- Na5Mn3Sb2O10 (space group R3, No. 146): ML-r2SCAN+U hole effective mass 9.2 m_0
- Ni2In-type YbH2: ML-r²SCAN predicted E_g 0.00 eV
- ZnIn2SiN4 (space group I-4): ML-r²SCAN low-frequency dielectric constant 11.2
- Ca2Be8Al4Re (space group F-43m, No. 216), (100) face: ML-r²SCAN surface energy γ 1.28 J/m²
- Ba2SrO3 (space group Immm, No. 71), La(Sr) center: ML-r2SCAN with HSE06 band edges (remark: further charges may be stable) (+1/0) charge transition level above the VBM 3.53 eV
- V2O3 (space group P4/mmm, No. 123), (110) face: ML-r²SCAN work function φ 3.95 eV
- GeC (space group F-43m): an ML model of an optimally tuned hybrid predicted E_g 2.63 eV
- MoSi2(110)/monolayer TiS3: ML-r2SCAN+rVV10 with HSE06 band edges (remark: this method failed a lab check) φ_Bn 0.16 eV
- Zn2Ge3O8 (space group P-3, No. 147), O vacancy (v(O)) diffusion, ion charge: 2, path: the easiest: ML-r2SCAN on a learned potential's paths migration barrier E_m 1.02 eV
- β-(AlxGa1−x)2O3 (x = 0.625)–β-Al1.25In0.5Ga0.25O3 heterointerface grown on β-Al0.25In0.25Ga1.5O3(010): an ML model of a dielectric-dependent hybrid + SOC (remark: this method failed a lab check) conduction band offset (second layer relative to the first layer) -0.82 eV
- AgZnBeAlTe4 (space group I-4), (121) surface, from the bulk band edges: ML-r2SCAN+rVV10 ionization energy 5.37 eV
- Se86As8Ge6 glass: ML-r2SCAN+rVV10 (remark: a learned potential made the glass) formation energy 0.02 eV atom⁻¹
- Ba4CS2 (space group Cmcm): ML-r2SCAN+rVV10 compression modulus 34.1 GPa
- Ac2MgSiN4 (space group Pnma): ML-r2SCAN+rVV10 hole effective mass 1.26 m_0
- Re(0001) on top of MoB(110): ML-r2SCAN+rVV10 (remark: this method failed a lab check) reversible work per unit area to separate the interface into two free surfaces 4.74 J/m²
- PrCuPO (space group P4/nmm, No. 129): ML-r²SCAN unscreened plasma frequency 3.65 eV
- Cr2B9P13 (space group Amm2, No. 38), v(P) center: ML-r2SCAN with HSE06 band edges (remark: further charges may be stable) (0/-1) charge transition level above the VBM 0.66 eV
- Mg3HgSe4 (space group P-43m, No. 215), N(Se) center: ML-r2SCAN+rVV10 with HSE06 band edges (remark: further charges may be stable) (0/-1) charge transition level above the VBM 0.62 eV
- TiO2-MgO-ZrO2 glass (molar ratio 36:33:31): ML-r2SCAN+rVV10 (remark: a learned potential made the glass) formation energy -3.35 eV atom⁻¹
- double-layer Cu2As4Se3Cl2: ML-r2SCAN+rVV10 (remark: this method failed a lab check) energy per unit area required to separate the layers 0.334 J/m²
- amorphous H46C19N18Si17 at 2.050 g/cm³: ML-r2SCAN+rVV10 (remark: a learned potential made the glass) formation energy -0.37 eV atom⁻¹
- KAg7Cd4Si4S16 (space group P1), (011) surface: ML-r2SCAN+rVV10 surface energy γ 0.45 J/m²
- CaGdCuS3 (space group Pnma, No. 62): ML-r2SCAN+rVV10 predicted E_g 1.34 eV
- Sb2S3 (space group Pnma, No. 62), Te(Sb) center, growth conditions most conducive to defect formation: ML-r2SCAN+rVV10 with HSE06 band edges (remark: further charges may be stable) energy of defect formation with the Fermi level at the gap centre 0.39 eV